At the ML-r²SCAN level, GeClF in #46 shows a high-frequency relative permittivity of 3.3.

At the ML-r²SCAN level, Fe₇₇B₁₁Mo₁₂ glass (remark: a learned potential made the glass; the modulus is about 15% above a fully relaxed glass's) shows a Young's modulus E of 156 GPa.

At the ML-r2SCAN with HSE06 band edges level, promethium incorporated on the copper sublattice (Pm_Cu) in Cu₆TaNbSe₈ in #216 (growth conditions most conducive to defect formation) (remark: further charges may be stable) shows a midgap formation energy of 3.2 eV.

At the ML-r²SCAN level, Ca₂LuSbO₆ in #7 shows a static relative permittivity of 17.

At the ML-r²SCAN level, Cr6PuN3 in P1 shows a formation enthalpy of -0.5 eV atom⁻¹.

According to ML-r2SCAN+rVV10, the tetragonal HfO₂(001)/NaTlO₂(101̄1) interface (remark: this method failed a lab check) has a work of interfacial separation of 1.1 J m-2.

At the ML-r2SCAN+rVV10 level, bilayer Bi2S2Se (remark: this method failed a lab check) shows an interlayer separation energy of 0.28 J m-2.

At the ML-r2SCAN+rVV10 level, monolayer PdS2 on NiSi2(111) shows an unrelaxed separation energy per unit area of 1.1 J m-2.

At the ML-r2SCAN+U level, Cu₂CoGaO₄ in #164 shows a formation enthalpy of -1.3 eV atom⁻¹.

According to ML-r2SCAN with HSE06 band edges, a tellurium vacancy defect (Vac_Te) in Cu₂Fe₂TeSe₃ in #5 (growth conditions most conducive to defect formation) (remark: further charges may be stable) has a midgap formation energy of 2.2 eV.

According to ML-r²SCAN, the Sr₃Ge₄ (017) surface in #71 has a work function of 3.0 eV.

According to ML-r²SCAN, a neutral sulfur vacancy defect (Vac_S) in scandium sulfate in #167 (S-rich regime) has an energy of formation of 9.7 eV.

According to ML-r²SCAN, Ba3ZrO5 in P4/nmm has an estimated VBM–CBM gap of 3.1 eV.

At the ML-r2SCAN+rVV10 level, K₂SnP₂S₆ in #147 shows an elastic shear modulus of 15 GPa.

At the ML-r2SCAN+rVV10 level, the Mg₅MnSe₆ (101̄) surface in #12 shows a VBM depth below vacuum of 5.0 eV.

At the ML-r²SCAN level, the holmium tantalate (100) surface in #13 shows a surface energy γ of 1.2 J m-2.

At the ML-r2SCAN+rVV10 level, LaY₃O₆ in #11 shows a conduction-band effective mass of 0.9 m_0.

At the ML-r²SCAN level, Ta₄RePt₂ in #11 shows an estimated VBM–CBM gap of 0.0 eV.

According to ML-r2SCAN+U+rVV10, CaThCl6 in P321 has an estimated VBM–CBM gap of 4.6 eV.

At the ML-r2SCAN+rVV10 level, LiBe₂GaTe₄ in #121 (300 K) shows a kL (no isotope scattering) of 16 W/m-K.

According to ML-r²SCAN, LiEuIrH₆ in #216 has a conduction-band effective mass of 0.6 m_0.

According to an ML model of a dielectric-dependent hybrid + spin-orbit coupling, the interface of β-AlIn₀.₂₅Ga₀.₇₅O₃ with β-Al₁.₅In₀.₂₅Ga₀.₂₅O₃ on β-Al₀.₇₅Ga₁.₂₅O₃(010) (remark: this method failed a lab check) has a valence-band edge of β-AlIn₀.₂₅Ga₀.₇₅O₃ above that of β-Al₁.₅In₀.₂₅Ga₀.₂₅O₃ of 0.1 eV.

At the ML-r²SCAN level, PrPt₂Si in #62 shows an unscreened plasma frequency of 2.7 eV.

According to ML-r2SCAN+rVV10, K2AgSb in Cmcm (at 300 K) has a kL (no isotope scattering) of 1.2 W/m-K.

At the ML-r²SCAN level, S₁₈In₈₂ glass (remark: a learned potential made the glass) shows a static dielectric constant of 27.

According to ML-r²SCAN, Ca₃RhSn₃ in #12 has an elastic shear modulus of 28 GPa.

According to ML-r²SCAN, Ta5Co in Cmmm has an estimated VBM–CBM gap of 0.0 eV.

According to ML-r2SCAN+rVV10, Ag₂HgRuSe₄ in #121 has an estimated VBM–CBM gap of 0.0 eV.

According to ML-HSE06 + spin-orbit coupling, Si0.8125Ge0.15625Sn0.03125/Si0.96875Sn0.03125 on Ge(110) (remark: this method failed a lab check) has a conduction-band edge of Si₀.₉₆₈₇₅Sn₀.₀₃₁₂₅ above that of Si₀.₈₁₂₅Ge₀.₁₅₆₂₅Sn₀.₀₃₁₂₅ of -0.1 eV.

At the ML-r2SCAN, averaged at 300 K, over all directions level, Lu₃ScAl₃GaO₁₂ in #148 shows an average effective mass of holes of 3.1 m_0.

At the ML-r²SCAN level, Ca11As4Se5 in I-4m2 shows a bulk modulus K of 42 GPa.

According to ML-RPBE, the Cu₃Au₂Ga (100) surface in #65 has a RPBE adsorption energy of N of 1.4 eV.